Estimated by a model fitted to DFT

With ML-predicted r2SCAN+rVV10, we obtain for Cu(100) (Fm3̄m) grown on Ta₃Al₂C(100) (P4₁32) a work of separation of 3.6 J/m².
With ML-predicted r2SCAN+rVV10, we obtain for BaSiF₆(112̄0) (R3̄m) grown on ZnAl₂S₄(111) (Fd3̄m) a work of separation of 0.62 J/m².
Calculations on Ca₂Ta₂O₇(110) (Fd3̄m) grown on BaMgF₄(010) (Cmc2₁) with ML-predicted r2SCAN+rVV10 yield a work of separation of 0.51 J/m².
Calculations on SrRuO₃(100) (Pnma) grown on NaCl(110) (Fm3̄m) with ML-predicted r2SCAN+rVV10 (remark: this method failed a lab check: work of separation) yield a work of separation of 1.11 J/m².
Calculations on PdAs₂(100) (Pa3̄) grown on CaUO₄(011̄2) (R3̄m) with ML-predicted r2SCAN+rVV10 (remark: this method failed a lab check: work of separation) yield a work of separation of 0.85 J/m².
With ML-predicted r2SCAN+rVV10, we obtain for CoSi₂(110) (Fm3̄m) grown on TiO₂(112) (I4₁/amd) (remark: this method failed a lab check: work of separation) a work of separation of 1.11 J/m².
Calculations on Fe(111) (Im3̄m) grown on V₃B₂(100) (P4/mbm) with ML-predicted r2SCAN+rVV10 yield a work of separation of 5.12 J/m².
With ML-predicted r2SCAN+rVV10, we obtain for Ga(001) (Cmce) grown on Cu₂S(100) (P4₃2₁2) (remark: this method failed a lab check: work of separation) a work of separation of 0.9 J/m².
With ML-predicted r2SCAN+rVV10, we obtain for Cu₂CdGeS₄(110) (Pmn2₁) grown on AlN(101̄0) (P6₃mc) a work of separation of 0.95 J/m².
Calculations on CdTe(100) (F4̄3m) grown on Sc₂Se₃(001) (Fddd) with ML-predicted r2SCAN+rVV10 yield a work of separation of 0.47 J/m².
Calculations on CaAg(001) (Cmcm) grown on NdGaO₃(001) (Pnma) with ML-predicted r2SCAN+rVV10 (remark: this method failed a lab check: work of separation) yield a work of separation of 1.61 J/m².
With ML-predicted r2SCAN+rVV10, we obtain for LaMg₃(100) (Fm3̄m) grown on BaO(100) (Fm3̄m) (remark: this method failed a lab check: work of separation) a work of separation of 1.26 J/m².
With ML-predicted r2SCAN+rVV10, we obtain for P42/mnm V8N(110) on P6/mmm TiB2(10-12) a work of separation of 6.39 J/m².
With ML-predicted r2SCAN+rVV10, we obtain for GaN(100) (F4̄3m) grown on KH(100) (Fm3̄m) a work of separation of 1.41 J/m².
Calculations on Rh(001) on Ta2C(0001) (anti-CdI2 structure) with ML-predicted r2SCAN+rVV10 (remark: this method has passed no lab check, and failed one on pairs that react) yield a work of separation of 6.83 J/m².
Calculations on NiSi₃P₄(100) (I4̄2m) grown on CaMoO₄(001) (I4₁/a) with ML-predicted r2SCAN+rVV10 yield a work of separation of 0.49 J/m².